a-Ga2O3–PbO (41.8 mol% Ga2O3, 58.2 mol% PbO) / ML-r2SCAN+rVV10 (remark: a learned potential made the glass) / formation energy E_f: -1.73 eV/atom
β-Al0.25In0.25Ga1.5O3/β-(InxGa1−x)2O3 (x = 0.125) heterostructure grown on β-Al0.75Ga1.25O3(−201) / an ML model of a dielectric-dependent hybrid + SOC (remark: this method failed a lab check) / conduction band offset E_c(β-In0.25Ga1.75O3) − E_c(β-Al0.25In0.25Ga1.5O3): -0.16 eV
Sb2GeSe2 [C2/m], Ge–Sb antisite pair, charge: 0 / ML-r2SCAN+rVV10 / total energy change on exchanging the positions of two nearby atoms: 0.43 eV
a-La2O3–ZrO2–Al2O3 (59 mol% La2O3, 36.1 mol% ZrO2, 4.9 mol% Al2O3) / ML-r2SCAN meta-GGA (remark: a learned potential made the glass) / static dielectric constant ε_0: 25.2
tetragonal SrS2(001)/tetragonal CuGaS2(110) heterojunction / ML-r2SCAN+rVV10 with HSE06 band edges / valence band offset E_v(SrS2) − E_v(CuGaS2): -0.07 eV
YMn2AlCu3O9 [P-1] / ML-HSE06 hybrid DFT / estimated E_g: 1.94 eV
V2NbCo9 [R3m], (11-20) facet / an ML model of the study of adsorption in HSE06+D4 (starting from r2SCAN's structures) / HSE06-D4 adsorption energy of CO: -2.54 eV
DyHfO3Cl [C2/m] / ML-r2SCAN meta-GGA / average electron effective mass: 1.33 m_e
PdGa5/α-Ga2O3(0001) Schottky contact / ML-r2SCAN meta-GGA / specific interfacial energy: 0.82 J/m²
hexagonal K3P(10-10) on a hexagonal WSe2(0001) substrate, lattice match 2 / ML-r2SCAN+rVV10 (remark: this method failed a lab check) / work of separation per unit area: 0.32 J/m²
NaMg2InSe4 [Cm], Na on Mg's site, in the growth that favours it most / ML-r2SCAN+rVV10 with HSE06 band edges (remark: further charges may be stable) / formation energy ΔE_f with the Fermi level at the center of the bandgap: 0.62 eV
Cs5Ge2TeS6 [P-1] / ML-r2SCAN meta-GGA / average electron effective mass: 4.5 m_e